ML-r2SCAN predicts that orthorhombic FMnNbO3 (1 1 0) in Pna2_1 has an E_vac − E_VBM of 5.51 eV.